Properties predicted by machine learning for materials that may not exist (not calculations).

[ML-r2SCAN with HSE06 band edges] SrCaMgSi2O7 (space group Cmm2), interstitial Mg (remark: further charges may be stable): (1+/0) donor level above the valence band = 5.9 eV
[ML-r2SCAN with HSE06 band edges] Ca7Zr(BO3)6 (space group R-3), V_{O} (remark: further charges may be stable): (1+/0) donor level above the valence band = 3.7 eV
[ML-DFT-HSE06] InGaO3 (space group P63/mmc), Cl_{O} (remark: further charges may be stable): (1+/0) donor level above the valence band = 3.3 eV
[ML-DD-RSH-CAM] LuAuOS (space group P4/nmm), V_{S} (remark: further charges may be stable): (1+/0) donor level above the valence band = 0.5 eV
[ML-DFT-HSE06] Li7TaO6 (space group R3), Fe_{Li} (remark: further charges may be stable): (1+/0) donor level above the valence band = 4.5 eV
[ML-DD-RSH-CAM] corundum-type In2S3, As_{S} (remark: further charges may be stable): (1+/0) donor level above the valence band = 1.0 eV
[ML-DFT-r2SCAN] Ba2Ge (space group Fm-3m), Ba_{Ge} (remark: further charges may be stable): (1+/0) donor level above the valence band = 0.3 eV
[ML-DFT-HSE06] SiP2O7 (space group P63/m), vanadium-for-Si substitution (remark: further charges may be stable): (1+/0) donor level above the valence band = 1.5 eV
[ML-DD-RSH-CAM] Sc2CF2 (space group P-3m1), B_{C} (remark: further charges may be stable): (1+/0) donor level above the valence band = 0.9 eV
[ML-DFT-HSE06] ZnGaON (space group Pca21), I_{Zn} (remark: further charges may be stable): (1+/0) donor level above the valence band = 2.0 eV
[ML-DFT-HSE06] Ba2GaNbO6 (space group P-3m1), V_{O} (remark: further charges may be stable): (1+/0) donor level above the valence band = 3.7 eV
[ML-DFT-HSE06] SO2 (space group R-3m), S_{i} (remark: further charges may be stable): (1+/0) donor level above the valence band = 2.1 eV